Estimated by a model fitted to DFT

ML-predicted r2SCAN+rVV10 predicts that an AlP(100)/MgIn2S4(100) stack has an ideal work of separation of 2.38 J/m². ML-predicted r2SCAN+rVV10 gives a Hf3Si2(110)/WTe2(001) stack an ideal work of separation of 1.82 J/m². ML-predicted r2SCAN+rVV10 predicts that a LaRhO3(001)/MgAl2O4(110) stack has an ideal work of separation of 2.91 J/m². ML-predicted r2SCAN+rVV10 gives Pb(001) on Pt-ended PtCoO2(0001) (delafossite structure) (remark: this method has passed no lab check, and failed one on pairs that react) an ideal work of separation of 3.39 J/m². ML-predicted r2SCAN+rVV10 gives a Nb(110)/KBr(100) stack (remark: this method failed a lab check: work of separation) an ideal work of separation of 0.4 J/m². ML-predicted r2SCAN+rVV10 predicts that a HfB2(0001)/Al(111) stack has an ideal work of separation of 3.59 J/m². ML-predicted r2SCAN+rVV10 gives a SrHfO3(001)/InGaP2(112) [zincblende (110)] stack an ideal work of separation of 1.32 J/m². ML-predicted r2SCAN+rVV10 predicts that a NaH(100)/CaMg2N2(10-11) stack has an ideal work of separation of 0.86 J/m². ML-predicted r2SCAN+rVV10 predicts that Al(111) bonded to Mo-terminated SrMoO3(001) (cubic perovskite type) (remark: this method has passed no lab check, and failed one on pairs that react) has an ideal work of separation of 1.85 J/m². ML-predicted r2SCAN+rVV10 gives a LiZnN(110)/ScF3(110) stack an ideal work of separation of 1.25 J/m². ML-predicted r2SCAN+rVV10 gives Hf(0001) bonded to Ti-terminated Ti5Si3(10−11) (Mn5Si3 type) (remark: this method has passed no lab check, and failed one on pairs that react) an ideal work of separation of 3.73 J/m². ML-predicted r2SCAN+rVV10 gives P-62m TaN(10-10) on P63/mmc Cd(0001) an ideal work of separation of 2.2 J/m². ML-predicted r2SCAN+rVV10 predicts that Fm-3m K2SnCl6(100) on Fm-3m TbN(100) has an ideal work of separation of 0.65 J/m². ML-predicted r2SCAN+rVV10 predicts that a Pd3B(001)/V3B4(001) stack has an ideal work of separation of 4.23 J/m². ML-predicted r2SCAN+rVV10 gives a HfB2(0001)/Pd2Si(0001) stack an ideal work of separation of 4.69 J/m². ML-predicted r2SCAN+rVV10 gives Ce(111) bonded to Pd2Si(0001) (Fe2P type) (remark: this method has passed no lab check, and failed one on pairs that react) an ideal work of separation of 3.1 J/m².